Estimates from a network trained on simulations for known or invented materials (not simulated directly):

Ag3N4Na9O12Te4 in P3 / ML-DFT (r2SCAN) / ε∞: 3.56
(111) LaSb2Sn surface in P4/nmm / ML-r2SCAN+rVV10 / work function Φ: 3.93 eV
Tl(10-10)/ML HfS2 / ML-r2SCAN+rVV10 with HSE06 band edges (remark: this method failed a lab check) / Schottky barrier Φn: 0.24 eV
Gd3Mg in Pm-3m / ML-DFT (r2SCAN) / K0: 37.4 GPa